Rough figures, taken from calculations and perturbed at random

- 2H-MoS2 (space group P63/mmc), V_Mo vacancy beside substitutional W on the Mo sublattice: approximate HSE06 transition level below conduction band (0/-1) 1.52 eV
- 4H-carborundum, complex of Si-site vanadium and Si-site Sc: approximate HSE06 complex binding energy (EF = Ev + Eg/2, isolated defects minus complex) 0.34 eV
- LaAlO3 (space group R-3c), migration of interstitial Cu, rhombohedral, charge +2, unpaired electrons: 1: approximate r2SCAN migration barrier (in all three dimensions) 1.94 eV
- HfZrO4 (space group Pc), lanthanum at a zirconium site paired with substitutional tantalum on the hafnium sublattice, an ordered alloy: approximate HSE06 transition level above valence band (+1/0) 0.9 eV
- TiO2, mobile interstitial Mg in charge state +2, anatase: approximate r2SCAN activation energy for migration (in all three dimensions) 0.97 eV
- β-Ga2O3 (space group C2/m), S at a site normally held by O as a nearest neighbour of the Al-on-Ga substitution: approximate HSE06 (remark: the host may rearrange around Al_Ga–S_O(+4)) +4/+2 level, VBM-referenced 1.45 eV
- hafnon, HfSiO4, N on the O sublattice in the first coordination shell of a single La atom replacing Hf: approximate HSE06 neutral binding energy 1.76 eV
- β-Si3N4, O on N's site next to interstitial H: approximate HSE06 (remark: the host may rearrange around O_N–H_i(0); the host may rearrange around O_N(0)) binding energy with pair and constituents neutral 4.12 eV
- zinc-blende GaAs, nearest-neighbor pair of a Zn_Ga substitution and an In_Ga substitution: approximate HSE06 neutral binding energy -0.4 eV
- monoclinic HfO2 (space group P21/c), F-on-O substitution immediately neighbouring S substituting for O: approximate HSE06 (remark: a level of F_O–S_O may be missing) transition level above valence band (+3/+1) 2.08 eV
- YF3, +4 state of Zr(i), orthorhombic: approximate r2SCAN (remark: The lowest form's or the saddle's largest moves, in the smaller cell and then in HSE06, add up to over 0.8 Å, so HSE06's value is less sure) activation energy for migration (along [0 1 0]) 2.01 eV
- MgO (space group Fm-3m), substitutional Na on the Mg site with a single Mg vacancy as its nearest neighbour: approximate HSE06 binding energy of the pair in charge state -2 0.08 eV
- wurtzite GaN, complex of substitutional Al on the Ga site and P substituting for N at nearest-neighbour separation: approximate HSE06 equilibrium binding energy at the valence band's top -0.21 eV
- germanium, Bi on Ge's site next to Sn on Ge's site: approximate HSE06 binding energy at E_F = the conduction band's bottom 0.01 eV
- tetragonal GeO2, nearest-neighbor pair of a H_i interstitial and a nitrogen atom occupying an oxygen site: approximate HSE06 binding energy for N_O(0) + H_i(+1) → N_O–H_i(+1) 0.34 eV
- monoclinic ZrO2 (space group P21/c), Ga atom occupying a Zr site paired with Nb replacing a Zr atom: approximate HSE06 transition level for 0/-1 relative to the VBM 4.05 eV